Output of a DFT surrogate for real and hypothetical materials.

formula & space group & method & ΔH$_f$ [eV per atom] \\
\hline
Sc2NbN3 & I4/mmm & ML-DFT-r2SCAN & -1.90 \\
Cr$_5$Si & #47 & ML-DFT-r2SCAN & -0.03 \\
AgAlSe$_2$O$_6$ & #14 & ML-DFT-r2SCAN & -1.34 \\
Os$_4$La$_2$BaO$_{12}$ & #6 & ML-DFT-HSE06 & -1.88 \\
ordered MnRh$_2$Ga$_{0.5}$Al$_{0.5}$ & #166 & ML-DFT-r2SCAN & -0.78 \\
Ba11Lu14O32 & C2 & ML-DFT-r2SCAN & -3.48 \\
Tc$_2$BaO$_8$ & #12 & ML-DFT-r2SCAN & -1.97 \\
USm$_2$Se$_5$ & #19 & ML-r²SCAN+rVV10 & -2.01 \\
K10Y3Np5Sc2Te20 & P-1 & ML-DFT-r2SCAN & -1.51 \\
Zr$_3$MgSi$_2$ & #191 & ML-DFT-r2SCAN & -0.57 \\
AlZn$_4$Au$_3$Sr$_2$ & #115 & ML-DFT-r2SCAN & -0.49 \\
Ni8RuRh2 & P2/m & ML-DFT-r2SCAN & 0.06 \\
ordered Gd$_3$Al$_{0.75}$In$_{0.25}$S$_6$ & #12 & ML-r²SCANh & -2.10 \\
NiSrGe$_2$ & #63 & ML-DFT-PBEsol & -0.57 \\
MgAlGe$_4$B$_2$Ru$_4$ & #123 & ML-DFT-PBEsol & -0.26 \\
SnNb$_2$Sc & #131 & ML-DFT-PBEsol & -0.25 \\
BiAu$_8$Ca$_3$ & #160 & ML-DFT-r2SCAN & -0.57 \\
FeRh3Cu4 & C2/m & ML-DFT-r2SCAN & 0.00 \\
AgNa$_2$K$_3$I$_4$Cl$_2$ & #2 & ML-r²SCAN+rVV10 & -1.56 \\
In$_{23}$Rh$_{36}$Os & #146 & ML-DFT-r2SCAN & -0.30 \\
Ga5HfMo2N8 & C2/m & ML-DFT-r2SCAN & -0.61 \\
Ba$_2$AsGaO$_6$ & #12 & ML-DFT-r2SCAN & -2.33 \\
Sn$_3$GaLa$_2$Li$_3$O$_{10}$ & #2 & ML-r²SCAN+rVV10 & -2.39 \\
La2Pt3Ga2 & Cmcm & ML-DFT-r2SCAN & -1.11 \\
La$_2$IZn$_3$ & #194 & ML-DFT-r2SCAN & -0.64 \\
YNaO3 & P21/c & ML-DFT-r2SCAN & -2.40 \\
Zn3P2S8 & P-3m1 & ML-DFT-r2SCAN & -0.51 \\
Ni$_2$LaAs$_2$ & #129 & ML-DFT-r2SCAN & -0.92 \\
NpTl$_2$Cs$_3$O$_6$ & #12 & ML-DFT-r2SCAN & -1.88 \\
Zn$_6$SnLa$_{12}$ & #204 & ML-DFT-r2SCAN & -0.28 \\
Mg6TiV3O15 & I212121 & ML-r²SCAN+U & -2.87 \\
Mn$_3$MoV$_2$ & #123 & ML-DFT-r2SCAN & -0.08 \\